Calculated results with some random noise added

AlN (P63mc), Sc migration by the vacancy mechanism, wurtzite, on Al's site, paired with a vacancy of Al, charge -3
functional: approximate r2SCAN
long-range migration barrier (within the (0 0 1) plane): 2.09 eV